ML estimates for known or invented materials (not first-principles results).

ML-r2SCAN+rVV10 run on Cs2Rb3F5 (space group P1, No. 1) finished: density-of-states mass m_d* for holes = 14.0 m_e
ML-r²SCAN run on Ba3Na2Ca22F52 (space group P-1, No. 2) finished: density-of-states mass m_d* for holes = 16.2 m_e
ML-r2SCAN+U run on Ba2NiCl6 (space group Cmce, No. 64) finished: density-of-states mass m_d* for holes = 6.3 m_e
ML-r2SCAN+U run on Sb3MnO6 (space group Cmc21, No. 36) finished: density-of-states mass m_d* for holes = 5.8 m_e
ML-r2SCAN+rVV10 run on K3SiSe3 (space group C2/m, No. 12) finished: density-of-states mass m_d* for holes = 3.04 m_e
ML-r²SCAN run on Ra3Ga2O5F2 (space group I4/mmm) finished: density-of-states mass m_d* for holes = 4.7 m_e
ML-r2SCAN+rVV10 run on Tl2CeI5Cl (space group I4mm, No. 107) finished: density-of-states mass m_d* for holes = 2.21 m_e
ML-r2SCAN+U run on Zn2Ti3Pb3O16 (space group Cm, No. 8) finished: density-of-states mass m_d* for holes = 6.0 m_e
ML-r2SCAN+U run on Ge3WO6 (space group R3) finished: density-of-states mass m_d* for holes = 3.34 m_e
ML-r2SCAN+rVV10 run on Cs2LiSb (space group Cmcm, No. 63) finished: density-of-states mass m_d* for holes = 4.6 m_e
ML-r2SCAN+rVV10 run on Na3K5Br8 (space group P6/mmm, No. 191) finished: density-of-states mass m_d* for holes = 4.5 m_e
ML-r2SCAN+rVV10 run on HfPtPb2Se6 (space group P-1, No. 2) finished: density-of-states mass m_d* for holes = 1.18 m_e